1. GaAlSeS in P3m1, S vacancy: ML-HSE06 hybrid DFT (remark: further charges may be stable) transition level above valence band (0/-1) 1.55 eV